1. C<sub>30</sub>H<sub>37</sub>NO<sub>6</sub> [P1, triclinic], (001) facet, from the bulk band edges: ML-HSE06 ionization potential 5.5 eV
2. Cmce Ga(001) on Pm-3m Ca3PN(110): ML-r²SCAN+rVV10 with HSE06 band edges (remark: this method failed a lab check) electron barrier 1.1 eV
3. SbMg<sub>2</sub>ZrO<sub>6</sub> [R3, rhombohedral]: ML-r2SCAN (remark: without LO-TO splitting) top optical phonon 688 cm⁻¹
4. ML ZrNCl on a ZrTe<sub>2</sub> electrode: ML-r²SCAN+rVV10 with HSE06 band edges (remark: this method failed a lab check) electron barrier 0.4 eV